# ML estimates for real and hypothetical materials (not simulated directly)

* amorphous Al0.58La0.42O1.5: ML-r2SCAN+rVV10 (remark: a learned potential made the glass) mass per unit volume 4.7 g/cc
* tetragonal MgN4Ti3 (I4/mmm): ML-r2SCAN, from the Fermi surface mean plasma energy ħω_p 5.2 eV
* rhombohedral DyKS2 (R-3m), nitrogen substitutional on sulfur (N_S): ML-HSE06 (remark: further charges may be stable; 4f levels left out) acceptor ionization energy (-/0) 0.8 eV
* Nb2CrMn3 (R-3m): ML-r2SCAN shear modulus μ 93 GPa
* amorphous Si69Y16Al15 oxide: an ML model of a learned potential density (d) 2.7 g/cc
* YAlInSi2S4 (P21/c): ML-r2SCAN (remark: without LO-TO splitting) top zone-centre optical mode 558 cm-1
* tetragonal GeP2Zn (I-42d), carbon substitutional on phosphorus (C_P): an ML model of the study of a defect (r2SCAN, against HSE06's band edges) (remark: further charges may be stable) energy of formation of the defect with the Fermi energy at the gap centre, in the growth limit that favours it 1.8 eV
* tetragonal Cd6GeP12Si2Sn3 (I-4): ML-r2SCAN me* 0.13 m_0
* Si1−xGex (x = 0.46875)–InxAl1−xAs (x = 0.5625) heterointerface on a (001) AlAs0.125P0.875 substrate: ML-HSE06 + spin-orbit coupling (remark: this method failed a lab check) conduction-band edge of In0.5625Al0.4375As above that of Si0.53125Ge0.46875 0.0 eV
* amorphous Al1O1.29N0.14 on GaP: ML-r2SCAN with hybrid band edges (remark: a learned potential made the glass; this method failed a lab check) conduction-edge offset (Al1O1.29N0.14 minus GaP) 1.6 eV
* NbSn2/InGaAs2(001) stack: ML-r2SCAN γ_int 0.8 J m⁻²
* Ti3IrN (Imma): ML-r2SCAN bulk modulus B 218 GPa
* orthorhombic C2H3ClCuN (Pnma): ML-r2SCAN shear modulus μ 8 GPa
* tetragonal O8S10Sc2Th7Ti (I4/mmm): ML-r2SCAN enthalpy of formation -3.1 eV/atom
* rhombohedral LiO6Pb3 (R3), (0001)-oriented surface: ML-r2SCAN surface energy γ 0.4 J m⁻²
* Mo3P/InP(110) stack: ML-r2SCAN γ_int 1.1 J m⁻²